Surrogate-model predictions

Task: estimate the surrogate HSE06 hybrid DFT result for the beryllium-vacancy pair (BeZr–VZr) in monoclinic ZrO₂ (P2₁/c).
Answer: binding energy (positive if they attract) (Be_Zr(-2) + v_Zr(0) → Be_Zr–v_Zr(-2)) 1.01 eV

Q: What does ML-predicted HSE06 hybrid DFT give for Li on Ga's site next to N on As's site in zinc-blende GaAs (F-43m)?
A: The binding energy (positive if they attract) (Li_Ga(0) + N_As(0) → Li_Ga–N_As(0)) is 0.67 eV.

Q: What does ML-estimated HSE06 hybrid DFT give for the lithium-antimony pair (LiMg–SbMg) in MgO?
A: The binding energy (positive if they attract) (Fermi level at mid-gap) is 0.68 eV.

Task: estimate the ML-predicted r2SCAN meta-GGA result for diffusion of interstitial titanium in orthorhombic Si₂N₂O (q = +3).
Answer: migration barrier 1 eV